Properties predicted by machine learning for possibly hypothetical materials

compound & space group & theory & high-frequency dielectric constant ε∞ (r2SCAN) \\
\hline
KU2As3O14 & P1, #1 & ML-DFT (r2SCAN) & 3.08 \\